Surrogate-model predictions

[ML-predicted r²SCAN+rVV10] Pm-3m NbIr3(110) on Pnma NiGe(101): work of separation = 4.24 J/m²
[ML-predicted r²SCAN+rVV10] I41/amd WB(112) on Pm-3m RuAl(100): work of separation = 6.13 J/m²
[ML-predicted r²SCAN+rVV10] Nb6C5 (021) (C2/m)/Nb5B6 (010) (Cmmm): work of separation = 3.76 J/m²
[ML-predicted r²SCAN+rVV10] P4/nmm SrHCl(001) on I-42m Cu2CdGeSe4(001): work of separation = 0.4 J/m²
[ML-predicted r²SCAN+rVV10] LiPd (10-11) (P-6m2)/Nb4N5 (100) (I4/m): work of separation = 2.01 J/m²
[ML-predicted r²SCAN+rVV10] P4/mmm MnIr(101) on R3m InSe(0001) (remark: this method failed a lab check: work of separation): work of separation = 1.02 J/m²
[ML-predicted r²SCAN+rVV10] Ta2C (0001) (P-3m1)/Bi2S3 (100) (Pnma) (remark: this method failed a lab check: work of separation): work of separation = 2.73 J/m²
[ML-predicted r²SCAN+rVV10] VH2 (111) (Fm-3m)/CoSi2 (110) (Fm-3m): work of separation = 2.73 J/m²
[ML-predicted r²SCAN+rVV10] F-43m SiC(111)B on P63mc GaN(0001)A: work of separation = 6.43 J/m²
[ML-predicted r²SCAN+rVV10] P6222 NbGe2(0001) on R-3m GeSb2Te4(0001) (remark: this method failed a lab check: work of separation): work of separation = 1.05 J/m²
[ML-predicted r²SCAN+rVV10] ZrTe2 (0001) (P-3m1)/Nb4O5 (101) (P42/nmc): work of separation = 1.17 J/m²
[ML-predicted r²SCAN+rVV10] P213 PdGa(100) on Fm-3m Rh(100): work of separation = 3.68 J/m²
[ML-predicted r²SCAN+rVV10] CuAu (110) (P4/mmm)/Au (110) (Fm-3m): work of separation = 2.59 J/m²
[ML-predicted r²SCAN+rVV10] Pm-3m Ti3AlC(100) on Pm-3m SrTl(100): work of separation = 2.23 J/m²
[ML-predicted r²SCAN+rVV10] ZrAl3 (001) (I4/mmm)/IrAs3 (100) (Im-3) (remark: this method failed a lab check: work of separation): work of separation = 2.15 J/m²
[ML-predicted r²SCAN+rVV10] Zr5Si3 (10-10) (P63/mcm)/TaSe3 (001) (P21/m): work of separation = 2.56 J/m²
[ML-predicted r²SCAN+rVV10] TiIr3 (100) (Pm-3m)/Mo2N (001) (I41/amd): work of separation = 4.44 J/m²
[ML-predicted r²SCAN+rVV10] Hf (0001) (P63/mmc)/Ho (10-10) (P63/mmc): work of separation = 3.03 J/m²
[ML-predicted r²SCAN+rVV10] BaCu2S2 (001) (Pnma)/BeO (10-10) (P63mc): work of separation = 0.88 J/m²
[ML-predicted r²SCAN+rVV10] ZrSiS (001) (P4/nmm)/Ti5Se4 (110) (I4/m): work of separation = 0.79 J/m²
[ML-predicted r²SCAN+rVV10] LaAlO3 (110) (Pm-3m)/YAlO3 (100) (Pnma): work of separation = 3.75 J/m²
[ML-predicted r²SCAN+rVV10] V3B4 (001) (Immm)/PdHg (101) (P4/mmm): work of separation = 3.14 J/m²
[ML-predicted r²SCAN+rVV10] Hf3Te2 (001) (I4/mmm)/Hf2Ge (101) (I4/mcm): work of separation = 0.99 J/m²
[ML-predicted r²SCAN+rVV10] Cd2GeAs4 (001) (Pnma)/Cs2TeCl6 (100) (Fm-3m): work of separation = 0.27 J/m²
[ML-predicted r²SCAN+rVV10] Sb2S3 (100) (Pnma)/BaSiN2 (010) (Cmce): work of separation = 0.47 J/m²
[ML-predicted r²SCAN+rVV10] Rb2SnCl6 (100) (Fm-3m)/HfO2 (001) (P42/nmc): work of separation = 0.26 J/m²
[ML-predicted r²SCAN+rVV10] Fm-3m Al(111) on Im-3m Cr(100): work of separation = 3.42 J/m²
[ML-predicted r²SCAN+rVV10] TaN (10-10) (P-6m2)/NaMgAs (001) (P4/nmm) (remark: this method failed a lab check: work of separation): work of separation = 0.59 J/m²
[ML-predicted r²SCAN+rVV10] Ni (111) in contact with Ti-terminated orthorhombic perovskite-type CaTiO3 (010) (remark: this method failed a lab check: a work of adhesion's change between two substrates): work of separation = 1.52 J/m²
[ML-predicted r²SCAN+rVV10] P6222 NbSi2(10-10) on Pn-3m Ag2O(110) (remark: this method failed a lab check: work of separation): work of separation = 3.45 J/m²
[ML-predicted r²SCAN+rVV10] Ra (100) (Im-3m)/Ba3SiO5 (001) (I4/mcm) (remark: this method failed a lab check: work of separation): work of separation = 0.95 J/m²
[ML-predicted r²SCAN+rVV10] WN (0001) (P-6m2)/K3Sb (10-11) (P63/mmc) (remark: this method failed a lab check: work of separation): work of separation = 1.55 J/m²